Estimates for ideal, clean interfaces

Crystal  Method  Ideal work of separation [J/m^2]
Cd (101̄1)/YPt₂ (110)  ML-predicted r²SCAN+rVV10  2.6
ZnGa₂O₄ (100)/GaSb (100)  ML-predicted r²SCAN+rVV10  1.5
TiSi (001)/Hf (101̄1)  ML-predicted r²SCAN+rVV10  3.6
BaAg₂ (112)/TaB₂ (101̄1)  ML-predicted r²SCAN+rVV10  1.7